About these data: all values are estimated by a machine-learned model of the named method and are neither calculated nor measured. Some random noise has been added.

With ML-r2SCAN, the interfacial segregation energy for a single F interstitial where Ti5Si3 meets Ge(110) (remark: an idealized interface) is -2.1 eV.
For a system consisting of Zn at an interstitial site where MoAl5 meets Ge(111) (remark: an idealized interface), the ML-r2SCAN interfacial dopant segregation energy is about -2.01 eV.
Here the interfacial segregation energy (energy at the preferred interface site, taking the semiconductor interior as zero) for Al on a host lattice site at the junction of PdGa5 and Si(001) (remark: an idealized interface) is given by ML-r2SCAN as -1.5 eV.
According to ML-r2SCAN, the bulk-to-interface segregation energy for Ge substituting for Si sitting between the WB film and the Si(110) surface (remark: an idealized interface) equals 0.1 eV.
The ML-r2SCAN interface segregation energy (lowest-energy interface site minus semiconductor bulk site) for the Pt7Cu/Si(110) interface with substitutional Be (remark: an idealized interface) is -1.7 eV.
The table lists the ML-r2SCAN dopant segregation energy (best interface site relative to the semiconductor interior, negative if the interface is preferred) for an interstitial Ta atom at the interface of BaSi6 (relaxed from COD 8103027) on Si(001) (remark: an idealized interface) as about -1.3 eV.
[ML-r2SCAN] The interface segregation energy (lowest-energy interface site minus semiconductor bulk site) for a single P atom replacing Si at the Si(001) face beneath a layer of alpha-FeSi2 (remark: an idealized interface) is -0.6 eV.
Entry for the amorphous Al2Hf2O7/Si(001) heterointerface hosting one O atom in an interstitial position (remark: an idealized interface; a learned potential made the glass): ML-r2SCAN best-site segregation energy (interface minus semiconductor interior) = about -1.5 eV.
